Mn5NbRu4 [Cmmm] by ML-r2SCAN meta-GGA => predicted bandgap 0.00 eV
Sc4AsP2 [Cmcm], neutral point defect V(Sc), Sc-rich by ML-r²SCAN+rVV10 => defect formation energy 2.47 eV
BaCu2SnSe4 (BCTSe) [I222], (001) face by ML-r2SCAN meta-GGA => E_surf 0.27 J m⁻²
Zn2ScO2N [Cmc21], neutral point defect V(Zn), Zn-rich by ML-r2SCAN meta-GGA => defect formation energy 4.85 eV
Ra3In2MoO9 [P-3m1] by ML-r2SCAN meta-GGA => static dielectric constant κ 32.5
BaPd2P4 [Fddd], Pd and Ba on each other's sites, charge: 0 by ML-r2SCAN meta-GGA => E_f (close antisite pair) 4.07 eV
Sc2PtSn (10-1) surface [P21/m] by ML-RPBE => RPBE-calculated adsorption energy E_ads for CO -1.21 eV
Si8H7CuO2S [Pc] by ML-HSE06 hybrid DFT => predicted bandgap 2.57 eV
Mg3CaGa8Te16 [P-4] by ML-HSE06 hybrid DFT => predicted bandgap 2.10 eV
Mg3Au4Al [P4/mmm] by ML-r2SCAN meta-GGA => plasma frequency 7.90 eV
Ba2Li2PuS5 [C2/m] by ML-HSE06 hybrid DFT => predicted bandgap 1.71 eV
LiMnFeF6 [P321], Li(i) diffusion, ion charge: 1, path: the easiest by ML-HSE06 on a learned potential's paths => migration energy 0.18 eV